Surrogate-model predictions for known or invented materials (not calculations)

| crystal | theory | remark | gate electrode EWF [eV] |
|---|---|---|---|
| Pb3Ti in contact with zirconia, with 2 O/nm² at the interface | ML-r²SCAN | a learned potential made the glass; this method failed a lab check | 3.9 |
| Ag3Ti in contact with alumina | ML-r²SCAN | a learned potential made the glass; this method failed a lab check | 4.0 |
| MgSr in contact with zirconia | ML-r²SCAN | a learned potential made the glass; this method failed a lab check | 3.5 |
| crystalline Ti3AlN4 on amorphous Al2O3 | ML-r²SCAN | a learned potential made the glass; this method failed a lab check | 3.3 |
| Ta3Sb in contact with alumina | ML-r²SCAN | a learned potential made the glass; this method failed a lab check | 4.3 |
| crystalline NbYC2 in contact with alumina, with 7 O/nm² at the interface | ML-r²SCAN | a learned potential made the glass; this method failed a lab check | 4.1 |
| Zn3Ta in contact with hafnium oxide | ML-r²SCAN | a learned potential made the glass; this method failed a lab check | 3.8 |
| GaY in contact with silica | ML-r²SCAN | a learned potential made the glass; this method failed a lab check | 3.3 |
| Tl3Hf in contact with hafnium oxide | ML-r²SCAN | a learned potential made the glass; this method failed a lab check | 3.6 |
| AlCu in contact with hafnium oxide | ML-r²SCAN | a learned potential made the glass; this method failed a lab check | 3.6 |
| W3V in contact with hafnium oxide, with 7 O/nm² at the interface | ML-r²SCAN | a learned potential made the glass; this method failed a lab check | 4.2 |
| crystalline PtOs in contact with alumina, with 2 O/nm² at the interface | ML-r²SCAN | a learned potential made the glass; this method failed a lab check | 5.5 |
| crystalline Ti3Mg on amorphous SiO2 | ML-r²SCAN | a learned potential made the glass; this method failed a lab check | 3.5 |
| crystalline Ta3HfN4 in contact with hafnium oxide, with 4.5 O/nm² at the interface | ML-r²SCAN | a learned potential made the glass; this method failed a lab check | 4.5 |
| Sn3Ru in contact with zirconia | ML-r²SCAN | a learned potential made the glass; this method failed a lab check | 4.3 |
| CoNb on amorphous HfO2 | ML-r²SCAN | a learned potential made the glass; this method failed a lab check | 3.8 |
| BiCo in contact with alumina | ML-r²SCAN | a learned potential made the glass; this method failed a lab check | 4.4 |
| Sn3Re on amorphous SiO2 | ML-r²SCAN | a learned potential made the glass; this method failed a lab check | 4.2 |
| scandium trialuminide in contact with hafnium oxide, with 7 O/nm² at the interface | ML-r²SCAN | a learned potential made the glass; this method failed a lab check | 3.4 |
| crystalline PtRu in contact with zirconia, with 4.5 O/nm² at the interface | ML-r²SCAN | a learned potential made the glass; this method failed a lab check | 5.5 |
| crystalline NiPt on amorphous HfO2 | ML-r²SCAN | a learned potential made the glass; this method failed a lab check | 5.0 |
| Cd3Ru on amorphous SiO2 | ML-r²SCAN | a learned potential made the glass; this method failed a lab check | 3.7 |
| largely disordered AlTc in contact with hafnium oxide, with 4.5 O/nm² at the interface | ML-r²SCAN | a learned potential made the glass; this method failed a lab check | 4.3 |
| crystalline TaZr in contact with alumina | ML-r²SCAN | a learned potential made the glass; this method failed a lab check | 3.7 |